Estimates for ideal, clean interfaces

{"compound": "Fm-3m HfN(100) on F-43m SiGe(110)", "method": "ML-r2SCAN+rVV10", "remark": "this method failed a lab check: work of separation", "work of separation [J/m²]": 2.37}
{"compound": "P63/mmc Ti2InN(0001) on Pm-3m BaNbO3(100)", "method": "ML-r2SCAN+rVV10", "work of separation [J/m²]": 2.72}
{"compound": "ScRh3(100) (Pm-3m)/Cu2CdSiTe4(001) (I-42m) stack", "method": "ML-r2SCAN+rVV10", "remark": "this method failed a lab check: work of separation", "work of separation [J/m²]": 2.4}
{"compound": "Pnma PtGe(101) on R-3m RbErO2(0001)", "method": "ML-r2SCAN+rVV10", "remark": "this method failed a lab check: work of separation", "work of separation [J/m²]": 0.42}
{"compound": "ruthenium diboride (100) (Pmmn)/cobalt digermanide (111) (Cmce) stack", "method": "ML-r2SCAN+rVV10", "work of separation [J/m²]": 2.7}
{"compound": "palladium(110) (Fm-3m)/RbLaS2(0001) (R-3m) stack", "method": "ML-r2SCAN+rVV10", "remark": "this method failed a lab check: work of separation", "work of separation [J/m²]": 0.35}
{"compound": "platinum silicide (101) (Pnma)/platinum(111) (Fm-3m) stack", "method": "ML-r2SCAN+rVV10", "work of separation [J/m²]": 3.55}
{"compound": "Fe3Al2Si4(010) (Cmcm)/titanium dioxide (101) (I4_1/amd) stack", "method": "ML-r2SCAN+rVV10", "remark": "this method failed a lab check: work of separation", "work of separation [J/m²]": 2}
{"compound": "CdZnTe2(112) (P-4m2) [zincblende (110)]/BaAu2P4(001) (Fddd) stack", "method": "ML-r2SCAN+rVV10", "work of separation [J/m²]": 0.66}
{"compound": "Ca(001) on Al2O3(0001) (corundum structure)", "method": "ML-r2SCAN+rVV10", "remark": "this method failed a lab check: a work of adhesion's change between two substrates", "work of separation [J/m²]": 1.78}
{"compound": "Fm-3m SnF3(100) on Pm-3m UO3(110)", "method": "ML-r2SCAN+rVV10", "work of separation [J/m²]": 0.76}
{"compound": "I4/m Ti5Se4(100) on Fd-3m Ti2C(110)", "method": "ML-r2SCAN+rVV10", "work of separation [J/m²]": 2.03}